Estimates for ideal, clean interfaces

Im-3m Na(111) on Pnma TiB(001)
functional: ML-estimated r2SCAN+rVV10
work of separation per unit area: 1.4 J m⁻²